Machine-learning estimates, not calculations

tetragonal K2PtCl4(111)/hexagonal AlN(10-10) was studied in surrogate r2SCAN+rVV10, where its interfacial work of separation equals 0.7 J/m2. Within surrogate r2SCAN+rVV10, orthorhombic Pd3Te2(010)/wurtzite-stannite Cu2MgSiSe4(010) (remark: this method failed a lab check: work of separation) is found to have an interfacial work of separation of 0.7 J/m2. Fd-3m YNi2(100) on P4/mmm MnGa(001) was studied in surrogate r2SCAN+rVV10, where its interfacial work of separation equals 3.4 J/m2. cubic Ir(110)/tetragonal SmSF(001) was studied in surrogate r2SCAN+rVV10 (remark: this method failed a lab check: work of separation), where its interfacial work of separation equals 2.1 J/m2. Within surrogate r2SCAN+rVV10, perovskite YScO3(100)/orthorhombic YF3(010) is found to have an interfacial work of separation of 1.4 J/m2. rock-salt MgO(100)/tetragonal InGaP2(100) [zincblende (110)] was studied in surrogate r2SCAN+rVV10, where its interfacial work of separation equals 0.4 J/m2. Within surrogate r2SCAN+rVV10, Cmc21 MoP2(111) on Fm-3m Pd(110) is found to have an interfacial work of separation of 3.7 J/m2. Within surrogate r2SCAN+rVV10, Fd-3m YRh2(110) on Fm-3m SrO(100) (remark: this method failed a lab check: work of separation) is found to have an interfacial work of separation of 1.6 J/m2. Within surrogate r2SCAN+rVV10, cubic LuMg(110)/tetragonal Zr2Ni(101) is found to have an interfacial work of separation of 2.7 J/m2. Within surrogate r2SCAN+rVV10, orthorhombic SrRuO3(100)/trigonal PtSe2(0001) is found to have an interfacial work of separation of 0.9 J/m2. Within surrogate r2SCAN+rVV10, hexagonal Ni3N(10-11)/hexagonal NbN(10-10) is found to have an interfacial work of separation of 3.1 J/m2. tetragonal Ti4O5(101)/cubic NaCl(110) was studied in surrogate r2SCAN+rVV10 (remark: this method failed a lab check: work of separation), where its interfacial work of separation equals 0.9 J/m2.